Calculated results with some random noise added

Within approximate r2SCAN, mobile interstitial Pt, q = +2 in Sc2O3 (bixbyite) is found to have an activation energy for migration (in all three dimensions) of 1.12 eV. Within approximate HSE06, Mn migration by the interstitial mechanism in ZrSiO4 (space group I41/amd) (zircon-type, charge 0, unpaired electrons: 3) is found to have a long-range migration barrier (along [0 0 1]) of 0.2 eV. The Ag interstitial, q = +1 in C (diamond-cubic) was studied in approximate r2SCAN, where its energy barrier for diffusion (excluding formation) (in all three dimensions) equals 4.31 eV. Ga interstitial [+1] in wurtzite BeO was studied in approximate r2SCAN, where its migration enthalpy (within the (0 0 1) plane) equals 1.62 eV.